Output of a DFT surrogate for real and hypothetical materials (not calculations):

Formula & Symmetry & Case & Functional & Remark & Result \\
\hline
SrPt3Si & C2/m & (001) surface & an ML model of the study of adsorption in HSE06 (starting from r²SCAN's structures) & - & HSE06-calculated fluorine adsorption energy ΔE_F -1.2 eV \\
MnCuSeF & P4/nmm & V_Cu center & ML-DD-RSH-CAM & further charges may be stable & trap level E_t − E_v (0/-) 0.2 eV \\
Ni72La12Hf12Al4 glass & - & - & ML-DFT-r2SCAN & a learned potential made the glass & dens. 9.2 g cm⁻³ \\
Tl(0001) coating on WO3(001) & - & - & ML-r²SCAN+rVV10 & this method failed a lab check & separation work 0.7 J m⁻² \\
GdAlO3 & Pnma & - & ML-DFT-HSE06 & without LO-TO splitting & highest-frequency Γ mode without LO–TO splitting 745 cm⁻¹ \\
Cs3BiTe3 & C2/c & La_Cs center & ML-r²SCAN+rVV10 with HSE06 band edges & further charges may be stable & trap level E_t − E_v (+/0) 1.4 eV \\
SrTiO3 & Pnma & temp. 300 K & ML-DFT-r2SCAN & - & phonon thermal conductivity of the isotopically pure crystal 3 W m⁻¹ K⁻¹ \\
film of MoB(001) on NaMgF3(101) & - & - & ML-r²SCAN+rVV10 with HSE06 band edges & this method failed a lab check & Schottky barrier to the conduction band 3.6 eV \\
TiNi14Ga & P4/mmm & (110) facet & ML-DFT-r2SCAN & - & work function Φ 4.5 eV \\
MgY on 6H-SiC(000-1) & - & - & ML-r²SCAN with HSE06 band edges & this method failed a lab check & Schottky barrier to the conduction band 1.5 eV \\
79Y2O3–21B2O3 glass (mol%) & - & - & ML-r²SCAN+rVV10 & a learned potential made the glass & dens. 4.8 g cm⁻³ \\
amorphous S93Mg7 oxynitride with 32% N & - & - & ML-DFT-r2SCAN & a learned potential made the glass & estimated bandgap with tail states 3.0 eV \\
LaVO3 & Pnma & - & ML-DFT-HSE06 & - & estimated bandgap energy 2.5 eV \\
Ti31Sb69 glass & - & - & ML-r²SCAN+rVV10 & a learned potential made the glass & modulus of elasticity 52 GPa \\
GdB2/Ge(001) stack & - & - & ML-r²SCAN with HSE06 band edges & this method failed a lab check; 4f levels left out & Schottky barrier to the conduction band 0.3 eV \\
film of YPd3(110) on cubic C(110) & - & - & ML-r²SCAN+rVV10 with HSE06 band edges & this method failed a lab check & Schottky barrier to the conduction band 4.2 eV \\
Na(110) coating on YF3(010) & - & - & ML-r²SCAN+rVV10 & this method failed a lab check & separation work 0.3 J m⁻² \\
Si0.52Y0.38Ca0.1O0.18N1.02 glass & - & - & ML-r²SCAN+rVV10 & a learned potential made the glass & ΔE_f -1.7 eV atom⁻¹ \\
K4RaGe3O9 & C2 & - & ML-DFT-HSE06 & - & estimated bandgap energy 5.1 eV \\
film of TiGe2(010) on Ca3BiN(110) & - & - & ML-r²SCAN+rVV10 with HSE06 band edges & this method failed a lab check & Schottky barrier to the conduction band 1.0 eV \\
Ba2GaAlS5 & Cmc2_1 & Dy_Ba center & ML-DFT-HSE06 & further charges may be stable; 4f levels left out & trap level E_t − E_v (+/0) 2.9 eV \\
Ag2CaP2S6 & C2/c & - & ML-r²SCAN+rVV10 & - & ΔE_f -0.7 eV atom⁻¹ \\
In3CaF6 & R-3 & - & ML-r²SCAN+U and HSE06 & - & ε_∞ 3.4 \\
C56Si24Cu20 glass (mass density 2.339 g cm⁻³) & - & - & ML-r²SCAN+rVV10 & a learned potential made the glass & ΔE_f 0.4 eV atom⁻¹ \\
In0.4375Ga0.5625As0.6875Sb0.3125/InAs0.625P0.1875Sb0.1875 on InAs(001) & - & - & ML-HSE06+SOC & this method failed a lab check & CBO (second layer relative to the first layer) -0.1 eV \\
Ba2MnPN & P2_1/m & - & ML-DFT-r2SCAN & - & ΔE_f -0.9 eV atom⁻¹ \\
amorphous SiO2/HfO2 stack with an oxide layer whose cations are 50% tungsten and 50% phosphorus & - & - & ML-DFT-r2SCAN & a learned potential made the glass; this method failed a lab check; the HfO2 is largely crystalline & ΔVt -0.34 V \\
BaMg2Si2O7 & Cmcm & - & ML-DFT-r2SCAN & - & bulk modulus B_0 84 GPa \\
Cu2O3 & Fdd2 & neutral Cu vacancy, Cu-rich & ML-DFT-r2SCAN & - & E_form 3.6 eV \\
Cs2RbTlO3 & C2/m & - & ML-r²SCAN+rVV10 & - & electron effective mass 0.5 mₑ \\
Sb33S67 glass & - & - & ML-DFT-HSE06 & a learned potential made the glass & estimated band gap excluding tail states 2.0 eV \\
Ba2GaO2Cl & R-3 & - & ML-DFT-r2SCAN & without LO-TO splitting & highest-frequency Γ mode without LO–TO splitting 575 cm⁻¹ \\